{"compound": "Se0.44Te0.42Ge0.14 glass", "method": "ML-r2SCAN+rVV10", "remark": "a learned potential made the glass", "gravimetric density [g/cc]": 4.92}
{"compound": "ThN(100)/Mg2Ge(110) Schottky contact, coincidence cell 2", "method": "ML-r2SCAN+rVV10 with HSE06 band edges", "remark": "this method failed a lab check", "electron barrier height [eV]": 0.07}
{"compound": "Fe9V7 intermetallic", "space_group": "P4/m, tetragonal", "method": "ML-r2SCAN, quasi-harmonic to first order", "direction-averaged linear expansion coefficient α_L(300 K) computed with the r2SCAN functional [×10⁻⁶ K⁻¹]": 9.6}
{"compound": "Nb6Ni4RuN2", "space_group": "P4/mmm", "system": "(103) surface", "method": "ML-r²SCAN", "workfunction [eV]": 4.02}
{"compound": "amorphous Cu82Si18 oxide", "method": "ML-r2SCAN+rVV10", "remark": "a learned potential made the glass", "elastic modulus (E) [GPa]": 71}
{"compound": "Cs2YPaTe4 (cesium yttrium protactinium telluride)", "space_group": "P2/m, monoclinic", "method": "ML-HSE06", "estimated electronic band gap [eV]": 0.00}
{"compound": "CuZn(110)/HfGeO4(001) (scheelite structure) interface", "method": "ML-r2SCAN+rVV10", "remark": "this method failed a lab check", "ideal work of separation (W_sep) [J/m2]": 0.70}
{"compound": "Al0.0625Ga0.9375As0.1875Sb0.8125/CdSe on GaAs(001)", "method": "ML-HSE06 + spin-orbit coupling", "remark": "this method failed a lab check", "CBO (CdSe relative to Al0.0625Ga0.9375As0.1875Sb0.8125) [eV]": -0.78}
{"compound": "MnRu2Ir3", "space_group": "P-3m1", "method": "ML-r²SCAN", "E_f [eV per atom]": -0.10}
{"compound": "amorphous Al0.7Y0.3O1.09N0.27/4H-SiC heterojunction", "method": "ML-r2SCAN with hybrid band edges", "remark": "a learned potential made the glass; this method failed a lab check", "electron barrier height [eV]": 0.59}
{"compound": "W0.41Al0.22B0.22Hf0.15 glass", "method": "ML-r²SCAN", "remark": "a learned potential made the glass; the modulus is about 15% above a fully relaxed glass's", "elastic modulus (E) [GPa]": 201}
{"compound": "CaYAuTe3 (calcium yttrium gold telluride)", "space_group": "P21/m, monoclinic", "method": "ML-r2SCAN+rVV10", "hole effective mass m_p* [m_0]": 0.46}